Estimated by a model fitted to DFT

Formula  Space group  Case  Method  Remark  Result
3C-SiC  -  Ti on the C site next to an extra, interstitial Fe atom  surrogate HSE06  -  complex binding energy, Ti_C(+2) + Fe_i(+1) → Ti_C–Fe_i(+3) 0.38 eV
monoclinic HfO2  P21/c  nearest-neighbour configuration of one Y atom in place of a host Hf atom and one Li atom in an interstitial position  estimated HSE06  -  binding energy (Fermi level at mid-gap) 0.32 eV
alpha-Al2O3  R-3c  Mg substituting for Al and interstitial Be side by side  ML-predicted HSE06  -  complex binding energy, Mg_Al(-1) + Be_i(+2) → Mg_Al–Be_i(+1) 1.21 eV
tetragonal ZrO2  -  O-site Cl with an adjacent O vacancy [+1]  surrogate r2SCAN  -  migration enthalpy 2.43 eV
diamond  -  Li interstitial paired with the Mg-on-C substitution at nearest-neighbour distance  ML-HSE06  -  binding energy for Mg_C(-1) + Li_i(+1) → Mg_C–Li_i(0) 3.44 eV
diamond cubic Si  Fd-3m  1NN complex of one Mn atom in an interstitial position with one Ni atom in an interstitial position  estimated HSE06  -  binding energy (positive if they attract) (Mn_i(+2) + Ni_i(0) → Mn_i–Ni_i(+2)) 0.22 eV
TiO2  P42/mnm  Fe migration by the interstitial mechanism, rutile, charge 0  estimated r2SCAN  -  hopping barrier for long-range diffusion 0.77 eV
zinc-blende GaAs  -  Mo in place of one Ga atom paired with a Ni interstitial  ML-predicted HSE06  shallow levels aren't counted  ε(+2/+1) above the valence band maximum 0.14 eV
rutile GeO2  -  Te occupying one O site directly beside Si on the Ge sublattice  ML-predicted HSE06  shallow levels aren't counted  transition level above valence band (+2/+1) 1.32 eV
Hf0.5Zr0.5O2 in hafnia's polar orthorhombic form, with Hf and Zr in alternate (001) planes  -  Zn_Zr substitution beside arsenic substituting for hafnium  ML-HSE06  -  energy lowering upon pairing, As_Hf(+1) + Zn_Zr(+1) → As_Hf–Zn_Zr(+2) 0.5 eV
beta-Ga2O3  -  Ag on Ga's site next to Nb on Ga's site  estimated HSE06  shallow levels aren't counted  +1/0 level below the conduction band minimum 2.97 eV
wurtzite GaN  P63mc  Li_i defect next to one C atom in an interstitial position  estimated HSE06  -  binding energy, neutral complex from neutral partners 1.49 eV
wurtzite AlN  P63mc  single P atom replacing N and the Sc_Al substitutional defect on neighbouring sites  ML-predicted HSE06  -  fixed-charge binding energy (q = +3) 0.61 eV
hexagonal La2O3  P-3m1  complex of a copper atom at an interstitial site and a Cu_i interstitial  ML-estimated HSE06  shallow levels aren't counted  ε(+2/0) above the valence band maximum 4.3 eV
B4 ZnO  -  K interstitial beside Ta at a Zn site  surrogate HSE06  -  stabilization energy of the pair in Ta_Zn(+3) + K_i(+1) → Ta_Zn–K_i(+4) -1.3 eV
CuAu-type InGaAs2  -  1NN complex of Al on the In sublattice with Sb at a site normally held by In, an ordered alloy  estimated HSE06  -  Fermi-level-dependent binding energy at the valence band's top -0.06 eV
fluorite CaF2  -  vacant Ca site as a nearest neighbour of the Ni interstitial  ML-estimated HSE06  shallow levels aren't counted  thermodynamic +2/+1 level above the valence band 1.22 eV
zinc-blende InP  -  substitutional As on the In sublattice paired with Ge substituting for In  ML-predicted HSE06  -  binding energy for all-neutral constituents 0.13 eV
SiO2  P3221  chromium migration by the interstitial mechanism, α-quartz, charge +1  estimated r2SCAN  -  migration energy 0.17 eV
tetragonal rutile SnO2  -  As at a site normally held by O in the first coordination shell of La substituting for Sn  ML-HSE06  -  binding energy of the complex formed via As_O(+3) + La_Sn(-1) → As_O–La_Sn(+2) 2.15 eV